Within ML-r2SCAN+rVV10, glassy S$_{0.65}$Ga$_{0.23}$Ge$_{0.12}$ (remark: a learned potential made the glass) is found to have a Young's modulus (Y) of 27.0 GPa.
Within ML-r2SCAN, a Pd$_5$In$_3$/Si (110) stack, with Sb segregated at the interface is found to have an interfacial energy γ of 0.46 J/m².
Within ML-r2SCAN, Ca6AgGa3 (P21/m) is found to have a formation energy per atom of -0.37 eV/atom.
Within ML-GW (G0W0 from r2SCAN), tetragonal Cu$_2$HgO$_4$ (No. 88) is found to have a predicted band gap of 1.04 eV.
A Ba$_{\mathrm{Au}}$ center in cubic Au$_3$NbTe$_4$ (No. 215) was studied in ML-r2SCAN+rVV10 with HSE06 band edges (remark: further charges may be stable), where its ε(+/0) − E$_v$ equals 0.96 eV.
I-42m Cu2CdSnTe4(101) on R-3m Bi2Se3(0001) was studied in ML-r2SCAN+rVV10 with HSE06 band edges, where its VBO (Cu$_2$CdSnTe$_4$ − Bi$_2$Se$_3$) equals 0.77 eV.
Within ML-r2SCAN, a neutral V$_{\mathrm{N}}$ center in rhombohedral RbTi$_3$N$_4$ (No. 166) (N-rich regime) is found to have a defect formation enthalpy ΔH$_f$ of 2.50 eV.
orthorhombic Ba$_2$Ta$_9$CuTe$_3$S (No. 71) was studied in ML-r2SCAN+rVV10 (remark: without LO-TO splitting), where its highest optical phonon frequency at Γ equals 300 1/cm.
Within ML-HSE06, LaTh5Al3Ge6 (R-3) is found to have a predicted band gap of 0.00 eV.
Within ML-r2SCAN, the (010) monoclinic Fe$_2$Ni$_3$Al surface (No. 12) is found to have an E$_{ad}$ of O using r²SCAN of -0.80 eV.
A neutral V$_{\mathrm{O}}$ center in orthorhombic SrCa$_2$O$_3$ (No. 36) (O-rich regime) was studied in ML-r2SCAN, where its defect formation enthalpy ΔH$_f$ equals 6.53 eV.
Within ML-r2SCAN, Ag2SnAsS4 (P1) (remark: without LO-TO splitting) is found to have a highest optical phonon frequency at Γ of 326 1/cm.